At the ML-DFT (r2SCAN) level, Mn₁₂PtGa₃ (Pmmm) shows a plasma frequency of 2.6 eV.

According to ML-DFT (r2SCAN), SrAl₄CoCu (P6̄m2) has a plasma frequency of 4.2 eV.

At the ML-DFT (r2SCAN) level, CaRu2Zn2B (R3m) shows a plasma frequency of 3.5 eV.

According to ML-r2SCAN, from the Fermi surface, Hf2Ni9Ge (R3m) has a mean plasma frequency of 1.8 eV.

According to ML-DFT (r2SCAN), Ca₂SNi (P4/mmm) has a plasma frequency of 2.3 eV.

At the ML-DFT (r2SCAN) level, Mn₅Zn (I4/m) shows a plasma frequency of 3.4 eV.

At the ML-DFT (r2SCAN) level, Ti₂Mo (C2/m) shows a plasma frequency of 3.7 eV.

At the ML-DFT (r2SCAN) level, Ca₂Sn₃GeSb₃Pd (I4/mmm) shows a plasma frequency of 4.2 eV.

According to ML-DFT (r2SCAN), Te₂Zr₂C (P4/mmm) has a plasma frequency of 2.5 eV.

According to ML-DFT (r2SCAN), Zr₂V₃Si₄RuRh₅ (P1) has a plasma frequency of 1.6 eV.

At the ML-DFT (r2SCAN) level, YZr₂Al₃ (R3̄m) shows a plasma frequency of 2.9 eV.

At the ML-DFT (r2SCAN) level, NiAg2Au (P63/mmc) shows a plasma frequency of 5.6 eV.